Surrogate-model predictions

## V2O5(001) (shcherbinaite structure)/Pt(001) interface
estimated r2SCAN+rVV10 results
remark: this method failed a lab check: a work of adhesion's change between two substrates
work of separation: 0.81 J/m²

## I4/mmm TiGa3(101) on Pm-3n Nb3Te(100)
estimated r2SCAN+rVV10 results
work of separation: 3.37 J/m²

## CoSn(10-10) [P6/mmm]/Ag(111) [Fm-3m] interface
estimated r2SCAN+rVV10 results
work of separation: 2.16 J/m²

## Zr2Si(001) [I4/mcm]/Pa(110) [I4/mmm] interface
estimated r2SCAN+rVV10 results
work of separation: 3.35 J/m²

## PtAl(111) [P213]/AuSn(0001) [P63/mmc] interface
estimated r2SCAN+rVV10 results
work of separation: 2.51 J/m²

## HfO2(111) (baddeleyite structure)/La(111) interface
estimated r2SCAN+rVV10 results
remark: this method failed a lab check: a work of adhesion's change between two substrates
work of separation: 1.67 J/m²

## LiTl(110) [Pm-3m]/SiO2(10-10) [P3221] interface
estimated r2SCAN+rVV10 results
remark: this method failed a lab check: work of separation
work of separation: 2.4 J/m²

## HoRh(111) [Pm-3m]/ErAs(100) [Fm-3m] interface
estimated r2SCAN+rVV10 results
work of separation: 2.09 J/m²

## Al2O3(01−12) (corundum structure)/Pb(001) interface
estimated r2SCAN+rVV10 results
remark: this method failed a lab check: a work of adhesion's change between two substrates
work of separation: 0.45 J/m²

## Co2FeAl(111) [Fm-3m]/Zr3Al3C5(0001) [P63/mmc] interface
estimated r2SCAN+rVV10 results
work of separation: 3.19 J/m²

## NbAs(103) [I41md]/SrNb4O6(001) [P4/mmm] interface
estimated r2SCAN+rVV10 results
work of separation: 1.33 J/m²

## Fm-3m CaO(100) on Fdd2 PdF4(100)
estimated r2SCAN+rVV10 results
work of separation: 1.92 J/m²